Predictions of a model fitted to DFT for real and hypothetical materials (not calculations)

Compound, Symmetry, System, Theory, Remark, Result
MgCN2, R-3m, "Mg monovacancy (VMg), under the most favorable growth conditions for the defect", ML-r2SCAN with HSE06 band edges, further charges may be stable, formation energy with the Fermi level at midgap 3.36 eV
Mg2Ti4CN, P-3m1, "neutral N monovacancy (VN), N-rich growth conditions", ML-DFT (r2SCAN), -, ΔEf 4.69 eV
pyrochlore Nd2Zr2O7, -, -, ML-hybrid DFT (HSE06), -, electronic contribution to the dielectric constant 4.14
SrMn6O11, Cmc21, "neutral O vacancy, O-rich", ML-DFT (r2SCAN), -, ΔEf 2.63 eV
amorphous Fe47B21Co25Ti7, -, -, ML-DFT (r2SCAN), a learned potential made the glass, mass density ρm 7.36 g cm⁻³
La3LuAg4S8, Pmm2, -, ML-DFT (r2SCAN), -, hole mass 0.69 m₀
Cd2Sn2Hg2Ge2S11, P-1, (112) surface, ML-r2SCAN+rVV10, -, surface energy 0.39 J m⁻²
amorphous Si95H5 (density 2.577 g/cm³), -, -, ML-r2SCAN+rVV10, a learned potential made the glass, energy of formation ΔEf 0.27 eV atom⁻¹
amorphous 75Ga2O3–25Ta2O5 (mol%), -, -, ML-hybrid DFT (HSE06), a learned potential made the glass, predicted E_gap (incl. tail states) 4.58 eV
FePt4Zn2In, P4/mmm, -, ML-DFT (r2SCAN), -, formation energy per atom -0.49 eV atom⁻¹
amorphous 29.3La2O3–54.4SiO2–6.8Al2O3–9.5TiO2 (mol%), -, -, ML-DFT (r2SCAN), a learned potential made the glass, per-atom formation energy -3.36 eV atom⁻¹
amorphous As56Se44, -, -, ML-r2SCAN with HSE06's shift, a learned potential made the glass; this method failed a lab check, predicted optical band gap (Tauc) 1.34 eV